Neural-network predictions for possibly hypothetical materials:

With ML-r2SCAN, we obtain for Cu3Se2S [Cmcm] an ω_p of 2.99 eV. Calculations on Cs2SrCdI6 [P-3m1] with ML-HSE06 yield a predicted VBM–CBM gap of 3.28 eV. With ML-r²SCAN+rVV10, we obtain for the (0001) surface of RbScW2O8 [P-3m1] a VBM depth below vacuum of 6.85 eV. Calculations on a CaAs2O6(0001) slab [P6_3/mcm] with ML-r2SCAN yield a VBM depth below vacuum of 4.70 eV. Calculations on Fe3Cu [Pm-3m] with ML-r2SCAN yield an average linear thermal expansion coefficient at 300 K of 12.5 10⁻⁶/K. With ML-r2SCAN, we obtain for an YAs3S2(201) slab [C2] an E_surf of 0.36 J/m^2. Calculations on an yttrium-on-sulfur antisite defect (Y_S) in Li2YBiS4 [P2/m] with ML-r²SCAN with HSE06 band edges (remark: further charges may be stable) yield a transition level ε(0/-) measured from the VBM of 1.87 eV. With ML-r2SCAN, we obtain for Zr3FeGa3 [C2/m] an ω_p of 1.86 eV. Calculations on (CaO)0.53(MgO)0.47 glass with ML-r2SCAN (remark: a learned potential made the glass) yield a DC dielectric constant of 12.4. With ML-r2SCAN, we obtain for amorphous Si94Ni6 oxynitride with 20% N (remark: a learned potential made the glass) a DC dielectric constant of 4.88. With ML-r2SCAN, we obtain for Ho2BiO2 [I4/mmm] a shear modulus G of 38.1 GPa. With ML-r2SCAN, we obtain for Ca2InTaO6 [R3] a static dielectric constant κ of 18.8. Calculations on BaRaHo4Ni2O10 [C2/m] with ML-HSE06, on the structure from r²SCAN+U yield an ion-clamped dielectric constant of 4.14. With ML-r2SCAN, we obtain for the Cu(Fe) alloy at 500 K an intergranular segregation free energy of -0.15 eV. Calculations on a-SiO2/(Ho,Sn)O_x/a-HfO2 (Ho:Sn = 50:50 in the interlayer) with ML-r2SCAN (remark: a learned potential made the glass; this method failed a lab check; the HfO2 is largely crystalline) yield a V_t shift of -0.182 V. Calculations on the (111) surface of MnIr3 [Pm-3m] with an ML model of the study of adsorption in HSE06 (starting from r²SCAN's structures) yield an adsorption energy E_ads of COOH calculated with the HSE06 hybrid functional of -1.29 eV. Calculations on BaPd2Au [R-3m] with ML-r2SCAN yield a bulk modulus of 79 GPa. With ML-r2SCAN, we obtain for ThRuGe2 [P21/m] a shear modulus G of 53 GPa. Calculations on RuO2 deposited on InAs(100) with ML-r2SCAN yield an interfacial energy of -1.00 J/m^2. Calculations on Y8RuPd2 [C2/m] with ML-r²SCAN+rVV10 yield a bulk modulus of 61 GPa. With ML-r²SCAN+rVV10 with HSE06 band edges, we obtain for a film of cubic Sc3InN(110) on zircon-type HfSiO4(101) (remark: this method failed a lab check) a Φ_Bn of 2.26 eV. With ML-r2SCAN, we obtain for an YAg8Al4(100) slab [I4/mmm] an E_surf of 1.14 J/m^2. Calculations on NaFe2O4 [R-3m] with ML-r²SCAN+U yield an ω_p of 1.64 eV. Calculations on the (01-11) surface of Li4Mo9Te12 [P-3] with ML-r2SCAN yield an E_surf of 0.30 J/m^2. With ML-HSE06 with spin–orbit coupling, we obtain for the GaAs–In0.625Al0.25Ga0.125As0.8125P0.1875 heterointerface, pseudomorphic on In0.3125Al0.6875As(110) (remark: this method failed a lab check) a VBO (GaAs − In0.625Al0.25Ga0.125As0.8125P0.1875) of 0.18 eV. Calculations on ML PtSe2 on a Ga(010) electrode with ML-r²SCAN+rVV10 with HSE06 band edges (remark: this method failed a lab check) yield a Φ_Bn of 0.89 eV. Calculations on a barium dopant on an yttrium site (Ba_Y) in Y2ZnS4 [Pnma] (in the growth that favours it most) with ML-r²SCAN with HSE06 band edges (remark: further charges may be stable) yield a formation energy (E_F = E_g/2) of 1.05 eV. With ML-r²SCAN with HSE06's shift, we obtain for (Al2O3)0.368(Nb2O5)0.232(HfO2)0.4 glass (remark: a learned potential made the glass; this method failed a lab check) a predicted Tauc gap of 4.41 eV. With ML-r²SCAN on a learned potential's paths, we obtain for O migration by the vacancy mechanism in Ca9Ti6Be4Ni2O27 [P1] (charge: -2, path: the easiest) a barrier height for migration of 0.84 eV. With ML-r²SCAN+rVV10, we obtain for (B2O3)0.681(MgO)0.168(CaO)0.151 glass (remark: a learned potential made the glass) a density ρ of 2.24 g/cm3. Calculations on In(101) in contact with GeO2(110) (rutile type) with ML-r²SCAN+rVV10 with HSE06 band edges yield a Φ_Bn of 0.42 eV. Calculations on Y2W2O9 [P2_1/c] with ML-HSE06 yield a predicted VBM–CBM gap of 4.57 eV.